Estimated by a model fitted to DFT

| formula | theory | work of separation (WoS) [J/m2] |
|---|---|---|
| F-43m ScPtSb(100)/P-4m2 HgCdTe2(001) [zincblende (100)] junction | ML-predicted r2SCAN+rVV10 | 1.1 |
| P6_3/mmc Mg(0001)/Cmcm CrB(010) junction | ML-predicted r2SCAN+rVV10 | 3.2 |
| Pnma Co2Si(100) on P42/mnm MoO2(100) | ML-predicted r2SCAN+rVV10 | 1.8 |
| I-4 ZnIn2Se4(100)/F-43m ZnSe(100) junction | ML-predicted r2SCAN+rVV10 | 0.6 |